# ML estimates for materials that may not exist (not simulated directly)

formula & space group & theory & electronic polarizability [Å³ per formula unit] \\
\hline
Ga7Se10 & R32 & ML-HSE06 & 62.5 \\